ML-DFT (r2SCAN) gives the a-SiO$_2$/a-HfO$_2$ interface with In–V oxide interlayer (cation ratio 50:50) (remark: a learned potential made the glass; this method failed a lab check; the HfO2 is largely crystalline) a ΔV$_T$ of -0.144 V.
ML-DFT (r2SCAN) predicts that KLa(CO$_3$)$_2$ (C2/c, no. 15) has a shear modulus μ of 23.2 GPa.
ML-DFT (r2SCAN) predicts that a (2-1-11)-oriented surface of Ta$_{10}$Ge$_6$B (P-31m, no. 162) has a surface energy σ of 2.08 J m⁻².
ML-r²SCAN with HSE06's shift gives ZrHfLaKON glass (15.5 at.% Zr, 12.5 at.% Hf, 6.6 at.% La, 2.2 at.% K, 55.6 at.% O and 7.6 at.% N) (remark: a learned potential made the glass; this method failed a lab check) an estimated Tauc bandgap E$_g$ of 4.00 eV.
ML-hybrid DFT (HSE06) gives Pd$_5$Te$_4$ (P-3m1, no. 164) an estimated band gap E$_g$ of 0.00 eV.
ML-hybrid DFT (HSE06) predicts that a (11-2)-oriented surface of BaHfV$_2$O$_8$ (C2/m, no. 12) (from the bulk band edges) has an E$_{vac}$ − E$_{VBM}$ of 8.61 eV.
ML-r²SCAN+rVV10 predicts that MoSSe monolayer (Se side down) in contact with TiTe$_2$ has an unrelaxed work of adhesion of 0.28 J m⁻².
ML-DFT (r2SCAN) gives Fe–Co–Y–B glass (85 at.% Fe, 6 at.% Co, 4 at.% Y and 5 at.% B) (remark: a learned potential made the glass) a density of 7.40 g cm⁻³.
ML-r²SCAN+rVV10 predicts that Si$_{0.795}$B$_{0.205}$:H glass (22 at.% H, 2.311 g/cc) (remark: a learned potential made the glass) has a formation energy of 0.26 eV atom⁻¹.
ML-r²SCAN+rVV10 predicts that HfLaSiON glass (22.8 at.% Hf, 14.7 at.% La, 3.3 at.% Si, 29.6 at.% O and 29.6 at.% N) (remark: a learned potential made the glass) has a density of 7.98 g cm⁻³.
an ML model of a dielectric-dependent hybrid + SOC gives the interface of SrSnO$_3$ with LaScO$_3$ on a (001) PbSnO$_3$ substrate (remark: this method failed a lab check) a CBO (LaScO$_3$ − SrSnO$_3$) of 2.56 eV.
ML-DFT (r2SCAN) gives YBiHgO$_4$ (C2/m, no. 12) a high-frequency relative permittivity of 5.00.
ML-r²SCAN+rVV10 predicts that P-3m1 Ta2C(01-11) on P-43m Cu3TaTe4(100) (remark: this method failed a lab check) has a work of separation of 1.30 J m⁻².
ML-DFT (r2SCAN) predicts that Rh$_2$NbAg (Fm-3m, no. 225) has a bulk modulus K of 217 GPa.
ML-r²SCAN+rVV10 with HSE06 band edges predicts that the BN(0001) (P6$_3$/mmc)/Ge$_2$ON$_2$(110) (Cmc2$_1$) heterointerface has a VBO (BN − Ge$_2$ON$_2$) of 0.91 eV.
ML-DFT (r2SCAN) gives Ge in Cu at 550 K a grain-boundary segregation free energy ΔG$_{seg}$ of -0.39 eV.